# Surrogate-model predictions for real and hypothetical materials (not first-principles results)

interface of Si1−xGex (x = 0.15625) with GaAs1−xPx (x = 0.4375) on Ge(110) by ML-HSE06 + SOC (remark: this method failed a lab check) => VBM of the first layer relative to the second layer 0.2 eV
GaAs0.0625Sb0.9375/In0.6875Al0.125Ga0.1875As on InP(001) by ML-HSE06 + SOC (remark: this method failed a lab check) => VBM of the first layer relative to the second layer 0.8 eV
interface of In0.875Al0.125As0.1875P0.8125 with In0.5Al0.25Ga0.25P on AlP(110) by ML-HSE06 + SOC (remark: this method failed a lab check) => VBM of the first layer relative to the second layer 0.4 eV
interface of InxGa1−xAs (x = 0.5) with GaAs1−xPx (x = 0.1875) on In0.8125Al0.1875P(001) by ML-HSE06 + SOC (remark: this method failed a lab check) => VBM of the first layer relative to the second layer 0.0 eV
interface of InxGa1−xN (x = 0.1875) with In0.0625Al0.25Ga0.6875N on AlN(0001) by ML-HSE06 + SOC (remark: this method failed a lab check) => VBM of the first layer relative to the second layer 0.4 eV
interface of In0.1875Al0.125Ga0.6875As with InxGa1−xP (x = 0.25) on GaAs(001) by ML-HSE06 + SOC (remark: this method failed a lab check) => VBM of the first layer relative to the second layer 0.4 eV
interface of AlxGa1−xSb (x = 0.375) with InxAl1−xAs (x = 0.5625) on Zn0.25Cd0.75Se(001) by ML-HSE06 + SOC (remark: this method failed a lab check) => VBM of the first layer relative to the second layer 0.8 eV
Hg0.25Mg0.75S/AlAs on Al0.9375Ga0.0625As(001) by ML-HSE06 + SOC (remark: this method failed a lab check) => VBM of the first layer relative to the second layer -1.4 eV
interface of In0.5Ga0.5As0.9375Sb0.0625 with InxGa1−xAs (x = 0.3125) on InP(001) by ML-HSE06 + SOC (remark: this method failed a lab check) => VBM of the first layer relative to the second layer 0.0 eV
In0.5Ga0.5As0.9375P0.0625/CdS0.875Te0.125 on GaSb(110) by ML-HSE06 + SOC (remark: this method failed a lab check) => VBM of the first layer relative to the second layer 0.9 eV
interface of AlxGa1−xAs (x = 0.375) with Si1−xGex (x = 0.46875) on Ge(110) by ML-HSE06 + SOC (remark: this method failed a lab check) => VBM of the first layer relative to the second layer -0.4 eV
interface of Zn0.625Mg0.375S0.9375Te0.0625 with ZnxMg1−xSe (x = 0.4375) on InP(110) by ML-HSE06 + SOC (remark: this method failed a lab check) => VBM of the first layer relative to the second layer 0.2 eV
InAs/In0.5625Al0.4375As0.8125P0.1875 on GaSb(001) by ML-HSE06 + SOC (remark: this method failed a lab check) => VBM of the first layer relative to the second layer 0.1 eV
interface of ZnxCd1−xSe (x = 0.375) with In0.125Al0.5625Ga0.3125Sb on InP(001) by ML-HSE06 + SOC (remark: this method failed a lab check) => VBM of the first layer relative to the second layer -1.6 eV
interface of CdTe with ZnxCd1−xTe (x = 0.5) on CdTe(001) by ML-HSE06 + SOC (remark: this method failed a lab check) => VBM of the first layer relative to the second layer -0.1 eV
interface of In with In0.125Al0.875P0.9375Sb0.0625 on Ge(110) by ML-HSE06 + SOC (remark: this method failed a lab check) => VBM of the first layer relative to the second layer 0.9 eV
interface of GaAs1−xSbx (x = 0.625) with In0.5Al0.3125Ga0.1875P on InP(001) by ML-HSE06 + SOC (remark: this method failed a lab check) => VBM of the first layer relative to the second layer 1.0 eV
interface of In0.375Ga0.625P0.375Sb0.625 with ZnSe1−xTex (x = 0.75) on GaAs(110) by ML-HSE06 + SOC (remark: this method failed a lab check) => VBM of the first layer relative to the second layer 0.7 eV
interface of In0.4375Al0.5625As0.4375P0.5625 with InxAl1−xAs (x = 0.375) on InP(001) by ML-HSE06 + SOC (remark: this method failed a lab check) => VBM of the first layer relative to the second layer -0.1 eV
interface of In0.5625Al0.4375As0.625P0.375 with AlP1−xAsx (x = 0.3125) on InP(001) by ML-HSE06 + SOC (remark: this method failed a lab check) => VBM of the first layer relative to the second layer 0.1 eV
interface of ZnxCd1−xSe (x = 0.4375) with CdxMg1−xSe (x = 0.25) on GaSb(110) by ML-HSE06 + SOC (remark: this method failed a lab check) => VBM of the first layer relative to the second layer 0.6 eV
interface of Si1−xGex (x = 0.875) with Si1−xGex (x = 0.40625) on Si0.75Ge0.25(001) by ML-HSE06 + SOC (remark: this method failed a lab check) => VBM of the first layer relative to the second layer 0.5 eV
interface of InxGa1−xN (x = 0.1875) with ZnO on ZnO(10−10) by ML-HSE06 + SOC (remark: this method failed a lab check) => VBM of the first layer relative to the second layer 0.1 eV
interface of GaSb with InAs1−xPx (x = 0.4375) on InAs(001) by ML-HSE06 + SOC (remark: this method failed a lab check) => VBM of the first layer relative to the second layer 0.7 eV
In0.5625Ga0.4375As0.125P0.875/GaAs on GaAs(110) by ML-HSE06 + SOC (remark: this method failed a lab check) => VBM of the first layer relative to the second layer -0.3 eV
interface of Al0.25Ga0.75As0.0625Sb0.9375 with In0.5625Ga0.4375As0.125Sb0.875 on InP(110) by ML-HSE06 + SOC (remark: this method failed a lab check) => VBM of the first layer relative to the second layer -0.3 eV
interface of InxGa1−xAs (x = 0.5625) with In0.625Al0.375As0.5Sb0.5 on GaSb(001) by ML-HSE06 + SOC (remark: this method failed a lab check) => VBM of the first layer relative to the second layer -0.1 eV
In0.4375Al0.5625As0.375P0.625/MgTe on GaAs(001) by ML-HSE06 + SOC (remark: this method failed a lab check) => VBM of the first layer relative to the second layer -0.1 eV
interface of In0.1875Al0.6875Ga0.125As0.375P0.625 with In0.4375Al0.125Ga0.4375As on In0.375Al0.625As(001) by ML-HSE06 + SOC (remark: this method failed a lab check) => VBM of the first layer relative to the second layer -0.4 eV
interface of Si0.0625Ge0.84375Sn0.09375 with AlAs1−xPx (x = 0.125) on In0.5625Al0.4375P(001) by ML-HSE06 + SOC (remark: this method failed a lab check) => VBM of the first layer relative to the second layer 1.3 eV
interface of InAs with Hg0.5625Zn0.4375S0.8125Te0.1875 on Al0.5625Ga0.4375Sb(001) by ML-HSE06 + SOC (remark: this method failed a lab check) => VBM of the first layer relative to the second layer 0.3 eV
interface of ZnSe with Cd0.125Mg0.875S0.9375Se0.0625 on GaAs(001) by ML-HSE06 + SOC (remark: this method failed a lab check) => VBM of the first layer relative to the second layer 1.3 eV